Estimated by a model fitted to DFT

Task: estimate the ML-HSE06 result for a nearest-neighbor pair of a K atom occupying a Hf site and Fe in place of one Hf atom in monoclinic HfO2.
Answer: binding energy of the neutral pair 1.18 eV

Q: What does ML-estimated HSE06 give for the B_In-Ca_In complex in InGaZnO4 (P2/m) (an ordered alloy)?
A: The binding energy when E_F lies at mid-gap is 0.27 eV.

Q: What does surrogate HSE06 give for a complex of substitutional iodine on the arsenic sublattice and zinc substituting for gallium in zinc-blende GaAs?
A: The binding energy of the complex formed via I_As(+2) + Zn_Ga(-1) → I_As–Zn_Ga(+1) is 0.87 eV.

Task: estimate the estimated HSE06 result for the Ge_Al-C_i pair in wurtzite AlN (P63mc).
Answer: energy lowering upon pairing, Ge_Al(-1) + C_i(-2) → Ge_Al–C_i(-3) 0.55 eV

Task: estimate the ML-estimated HSE06 result for Hf in place of one Si atom beside Ga in place of one Si atom in zinc-blende SiGe (an ordered alloy).
Answer: charge-neutral pair binding energy 0.02 eV

Task: estimate the estimated HSE06 result for the F_N-N_i pair in wurtzite GaN (P63mc).
Answer: binding energy (positive if they attract) (F_N(0) + N_i(-1) → F_N–N_i(-1)) 2.24 eV

Task: estimate the ML-HSE06 result for a complex of Si substituting for O and a Cr atom at an interstitial site in α-Al2O3 (R-3c).
Answer: pair binding energy at total charge -1 2.53 eV

Task: estimate the ML-predicted HSE06 result for the C_O substitutional defect in the first coordination shell of the O interstitial in bixbyite In2O3 (Ia-3).
Answer: equilibrium binding energy at mid-gap 2.93 eV

Q: What does surrogate HSE06 give for the 1NN complex of the Y-on-Ge substitution with C on the O sublattice in quartz-type GeO2?
A: The binding energy evaluated at the conduction band's bottom is -1.36 eV.

Q: What does ML-estimated DFT-HSE06 give for substitutional S next to an interstitial vanadium atom in diamond cubic silicon?
A: The binding energy (Fermi energy at the conduction band edge, energy cost of separating the pair) is 1.65 eV.

Task: estimate the ML-estimated HSE06 result for barium on the beryllium site next to a C_O substitution in wurtzite BeO.
Answer: binding energy (positive if they attract) (Ba_Be(0) + C_O(+3) → Ba_Be–C_O(+3)) 3.01 eV

Q: What does ML-predicted HSE06 give for the C_O-S_O complex in HfZrO4 (Pc) (an ordered alloy)?
A: The binding energy (positive if they attract) (C_O(+6) + S_O(0) → C_O–S_O(+6)) is 1.32 eV.